crystal, space group, system, theory, remark, result
junction between InGaAs (In content 31.25%) and InGaP (In content 68.75%) (substrate: In0.3125Ga0.6875P(001)), -, -, ML-HSE06 with spin–orbit coupling, this method failed a lab check, VBO (In0.3125Ga0.6875As relative to In0.6875Ga0.3125P) 0.55 eV
La9Sm3Al4N4, "C2, #5", -, ML-DFT-LDA, 4f levels left out, estimated band-gap energy 0.00 eV
Ca2PdSi3, "P6/mmm, #191", -, ML-r²SCAN, -, plasma frequency ωp 3.39 eV
Na2ZnZrO4, P2/m, -, ML-r²SCAN, -, hole effective mass mh* 1.89 m0
Tm3Ni7Si4, "C2/m, #12", -, ML-r²SCAN, -, shear modulus μ 74 GPa
K2NaEuBr6, "Fm-3m, #225", -, ML-r²SCAN+rVV10, -, estimated band-gap energy 0.12 eV
(114)-oriented CuSc6O4 surface, "I4/mmm, #139", -, ML-r²SCAN, -, work function 2.90 eV
HfTi2O6, C2/m, at 300 K, ML-r²SCAN+U, -, lattice thermal conductivity without isotope scattering 5.5 W/(m·K)
Zr3Sc3Be4Pd2W12, "Pmmm, #47", -, ML-r²SCAN, -, formation energy -0.11 eV atom⁻¹
Cd2Pd3O8, R-3m, -, ML-r²SCAN, -, electronic part of the relative permittivity (εel) 7.27
single-layer molybdenum disulfide in contact with Td-WTe2, -, -, ML-r²SCAN+rVV10, -, unrelaxed W_sep 0.27 J/m^2
(110)-oriented Ti2AlB2 surface, "Cmmm, #65", -, ML-r²SCAN, -, work function 3.98 eV
SrSi on GaAs(001), -, -, ML-r²SCAN with HSE06 band edges, this method failed a lab check, Schottky barrier height for electrons 0.41 eV
Nb3Ti2Pd, "I4cm, #108", -, ML-r²SCAN, -, plasma frequency ωp 4.31 eV
Na2CaSe4, "P-42m, #111", -, ML-r²SCAN+rVV10, -, shear modulus μ 15.1 GPa
Cs8Si7SbPt4, C2/m, -, ML-r²SCAN+rVV10, -, formation energy -0.46 eV atom⁻¹